Estimates for ideal, clean interfaces

| Formula | Functional | Remark | Work of separation [J/m²] |
|---|---|---|---|
| rhombohedral barium titanate (11-20) covered by cubic diiridium phosphide (110) | ML-r2SCAN+rVV10 | this method failed a lab check: work of separation | 1.4 |
| cubic ScNi₂(111) covered by cubic SrPd₂(111) | ML-r2SCAN+rVV10 | - | 2.6 |
| cubic gallium nitride (100) covered by orthorhombic LaRh(010) | ML-r2SCAN+rVV10 | this method failed a lab check: work of separation | 3.3 |
| cubic platinum(111) covered by orthorhombic molybdenum digermanide (101) | ML-r2SCAN+rVV10 | - | 3.9 |
| P63/mmc V2AlC(0001) on R-3m Ba3P2O8(0001) | ML-r2SCAN+rVV10 | this method failed a lab check: work of separation | 0.7 |
| tetragonal Ca₄As₂O(101) covered by orthorhombic Pd₃Te₂(110) | ML-r2SCAN+rVV10 | this method failed a lab check: work of separation | 1.3 |
| cerium(111)/polar orthorhombic hafnia-type zirconia(110) | ML-r2SCAN+rVV10 | this method failed a lab check: a work of adhesion's change between two substrates | 2.1 |
| P4/nmm PrOBr(001) on Fd-3m Co3O4(100) | ML-r2SCAN+rVV10 | - | 1.3 |
| rhombohedral strontium cyanamide (11-20) covered by tetragonal magnesium germanium phosphide (101) | ML-r2SCAN+rVV10 | - | 1.2 |
| tetragonal germanium dioxide (100) covered by orthorhombic TaNi₃(010) | ML-r2SCAN+rVV10 | this method failed a lab check: work of separation | 2.8 |
| Pmmn Cu3Al(100) on P63/mmc RhTe(10-10) | ML-r2SCAN+rVV10 | - | 1.5 |
| hexagonal Ta₄AlC₃(0001) covered by cubic dysprosium dihydride (111) | ML-r2SCAN+rVV10 | - | 2.5 |